Zn8MnGa3O9N3 [P1], (010) face
functional: ML-RPBE
OH adsorption energy using the revised PBE functional of Hammer, Hansen and Nørskov: 0.26 eV

AlIrNb2O8 [Cmm2], (112) face
functional: ML-RPBE
RPBE adsorption energy of O: 0.90 eV

NiCr4Te4 [P-43m], (210) face
functional: ML-RPBE
OOH adsorption energy using the revised PBE functional of Hammer, Hansen and Nørskov: 3.42 eV

ruthenium monosilicide (RuSi) [Pm-3m], (111) face
functional: ML-r²SCAN
adsorption energy E_ads of H at the r2SCAN level: -0.24 eV

Tm2WC3 [P63/mmc], (10-10) face
functional: an ML model of the study of adsorption in HSE06+D4 (starting from r²SCAN's structures)
adsorption energy ΔE_N calculated with HSE06+D4: -1.44 eV

TaV3Ga4Ni2 [Pmn21], (210) face
functional: ML-r²SCAN
adsorption energy E_ads of C at the r2SCAN level: 1.45 eV

Sr6Nb2Cd9Ni2Pd3 [Cm], (11-1) face
functional: an ML model of the study of adsorption in HSE06 (starting from r²SCAN+rVV10's structures)
H adsorption energy (HSE06): -0.67 eV

ZrPt2Zn [Pmmn], (001) surface
functional: ML-RPBE
RPBE adsorption energy of N: 0.51 eV

TaNbGe4 [C2/m], (131) surface
functional: ML-r²SCAN
adsorption energy E_ads of H at the r2SCAN level: -0.27 eV

Al2Zn2BPt [P63/mmc], (10-10) surface
functional: ML-RPBE
RPBE adsorption energy of H: -0.21 eV

KNa2YCl6 [R3], (10-10) face
functional: ML-RPBE
RPBE adsorption energy of H: 1.73 eV

Y4TiCo2Ge15 [Cmce], (001) surface
functional: ML-BEEF-vdW, on RPBE's structures
adsorption energy ΔE_C calculated with the BEEF-vdW functional: 3.23 eV

CuN3As2Te2 [P-4m2], (001) surface
functional: an ML model of the study of adsorption in HSE06 (starting from r²SCAN's structures)
C adsorption energy (HSE06): 4.54 eV

YZrSbO6 [P-31c], (2-1-14) face
functional: ML-r²SCAN
r2SCAN-calculated adsorption energy E_ads for CO: -0.77 eV

Dy2Au2Ga [P4/mbm], (201) face
functional: ML-RPBE
RPBE adsorption energy of H: -0.36 eV

Nd3Pd4Ge4 [Immm], (121) face
functional: ML-RPBE
CO adsorption energy using the revised PBE functional of Hammer, Hansen and Nørskov: -0.72 eV